{"compound": "C2/c LuNbO4(010) on P21/c La2Si2O7(001)", "method": "ML-r2SCAN+rVV10", "remark": "this method failed a lab check", "work of separation [J/m²]": 1.24}
{"compound": "Pm-3m NbIr3(100) on Fm-3m CrN(100)", "method": "ML-r2SCAN+rVV10", "remark": "this method failed a lab check", "work of separation [J/m²]": 3.48}
{"compound": "praseodymium hexaboride (111)/CuMnAs(110) interface", "method": "ML-r2SCAN+rVV10", "remark": "this method failed a lab check", "work of separation [J/m²]": 1.51}
{"compound": "zirconium nitride (100)/cubic zinc sulfide (110) interface, fit 2", "method": "ML-r2SCAN+rVV10", "remark": "this method failed a lab check", "work of separation [J/m²]": 0.97}
{"compound": "P63/mmc Nd(0001) on P63/mmc MgMoN2(10-12)", "method": "ML-r2SCAN+rVV10", "remark": "this method failed a lab check", "work of separation [J/m²]": 2.84}
{"compound": "Cs2HgO2(001)/beryllium oxide (10-10) interface", "method": "ML-r2SCAN+rVV10", "remark": "this method failed a lab check", "work of separation [J/m²]": 0.26}
{"compound": "Fm-3m LaTe(100) on Fm-3m Cu(100), fit 4", "method": "ML-r2SCAN+rVV10", "remark": "this method failed a lab check", "work of separation [J/m²]": 1.66}
{"compound": "RuAl2(001)/potassium niobate (100) interface", "method": "ML-r2SCAN+rVV10", "remark": "this method failed a lab check", "work of separation [J/m²]": 0.69}
{"compound": "tantalum arsenide (001)/copper gallium oxide (01-12) interface", "method": "ML-r2SCAN+rVV10", "remark": "this method failed a lab check", "work of separation [J/m²]": 2.94}
{"compound": "dititanium carbide (100)/erbium(0001) interface", "method": "ML-r2SCAN+rVV10", "remark": "this method failed a lab check", "work of separation [J/m²]": 2.92}
{"compound": "platinum manganese (001)/lead chloride (100) interface", "method": "ML-r2SCAN+rVV10", "remark": "this method failed a lab check", "work of separation [J/m²]": 1.02}
{"compound": "Pbca HfO2(010) on Pmmn Ag3Sn(100)", "method": "ML-r2SCAN+rVV10", "remark": "this method failed a lab check", "work of separation [J/m²]": 1.14}
{"compound": "lanthanum tristannide (110)/Hf2N2S(0001) interface", "method": "ML-r2SCAN+rVV10", "remark": "this method failed a lab check", "work of separation [J/m²]": 1.05}
{"compound": "LaMg(110)/Y5Ge3(0001) interface", "method": "ML-r2SCAN+rVV10", "remark": "this method failed a lab check", "work of separation [J/m²]": 1.91}
{"compound": "FeCo(110)/silver(111) interface, fit 3", "method": "ML-r2SCAN+rVV10", "remark": "this method failed a lab check", "work of separation [J/m²]": 2.87}
{"compound": "Pm-3m KTaO3(110) on I41/a BaAu2O4(112)", "method": "ML-r2SCAN+rVV10", "remark": "this method failed a lab check", "work of separation [J/m²]": 2.05}
{"compound": "yttrium hexaboride (110)/antimony trisulfide (100) interface", "method": "ML-r2SCAN+rVV10", "remark": "this method failed a lab check", "work of separation [J/m²]": 1.12}
{"compound": "nickel disilicide (110)/molybdenum(100) interface", "method": "ML-r2SCAN+rVV10", "remark": "this method failed a lab check", "work of separation [J/m²]": 4.18}
{"compound": "titanium diantimonide (110)/chromium dioxide (110) interface", "method": "ML-r2SCAN+rVV10", "remark": "this method failed a lab check", "work of separation [J/m²]": 3.19}
{"compound": "R-3 ZnPtF6(11-20) on P2/c ScTaO4(11-1)", "method": "ML-r2SCAN+rVV10", "remark": "this method failed a lab check", "work of separation [J/m²]": 1.01}
{"compound": "Fm-3m RbCl(100) on Pm-3m Ti3InN(100)", "method": "ML-r2SCAN+rVV10", "remark": "this method failed a lab check", "work of separation [J/m²]": 0.62}
{"compound": "titanium carbide (100)/indium phosphide (110) interface", "method": "ML-r2SCAN+rVV10", "remark": "this method failed a lab check", "work of separation [J/m²]": 0.94}
{"compound": "copper(111)/zinc orthostannate (001) [spinel (100)] interface", "method": "ML-r2SCAN+rVV10", "remark": "this method failed a lab check", "work of separation [J/m²]": 1.50}
{"compound": "titanium carbide (100)/boron(11-20) interface", "method": "ML-r2SCAN+rVV10", "remark": "this method failed a lab check", "work of separation [J/m²]": 2.45}